monoclinic RaSr₃Ca₇Mg₆Te₁₇ [#11] by ML-r²SCAN+rVV10 => vibrational free energy (1000 K) -481 meV/atom
rhombohedral SrLaCo₂Ni₄ [#160] by ML-r2SCAN => permittivity at 633 nm (ε2) 18.3
Zr2MoO7 [P21/c] by ML-r²SCAN+rVV10 => net magnetic moment 0.000 μB/atom
tetragonal Sr₂MnGa₃Ge₄ [#115] by ML-r2SCAN => log moment slope with log volume 0.47